Learned estimates of DFT results for possibly hypothetical materials (not simulated directly)

Calculations on triclinic Sc14In2O23(O2) in P1 with ML-DFT (r2SCAN) yield a G of 74 GPa.

Calculations on a tetragonal Ag4AuF5(310) slab in I4/m with ML-DFT (r2SCAN) yield an E_vac − EF of 5.8 eV.